# Surrogate-model predictions for materials that may not exist (not first-principles results)

Ta7Nb2 [R-3m, rhombohedral] by ML-r²SCAN -> ε″ (interband, 0.5 eV) 36
W (110) (Im-3m) on top of orthorhombic VB (010) by ML-r2SCAN+rVV10 -> minimum atom–atom distance between film and substrate 2.4 Å
SrCa8Bi6 [R-3, rhombohedral] by ML-HSE06 -> electronic polarizability α_e 85 Å³ per formula unit
Ca2Pt3AuAl4 [P-4m2, tetragonal] by ML-r²SCAN -> total DOS at the Fermi energy 0.48 per eV per atom
As5PS4 [Immm] by ML-r2SCAN+rVV10 -> total DOS at the Fermi energy 0.11 per eV per atom
Sr3InRu2O9 [P-3m1] by ML-r²SCAN -> smallest intraband plasma frequency 0.9 eV
CaCdSe2 [R-3m] by ML-r2SCAN and r2SCAN+rVV10 -> reflectance R (hν < E_g) 0.19
Ca3Ir2Zn [R-3c] by ML-r2SCAN+rVV10 -> root-mean-square Fermi velocity 5.3 ×10⁵ m/s
Pt2RhIn [P21/m, monoclinic] by ML-r²SCAN -> reflectance at a wavelength of 550 nm 62 %
CaTi(BiO3)2 [R-3, rhombohedral] by ML-HSE06 -> n 2.3
HfIrPt [Cmcm, orthorhombic] by ML-r²SCAN -> ε″ (interband, 0.5 eV) 37
Ba2PoF2 [I4/mmm] by ML-r2SCAN shifted to the HSE06 gap -> maximum theoretical PV efficiency for a 0.5-micrometer-thick absorber (direct absorption only) 6 %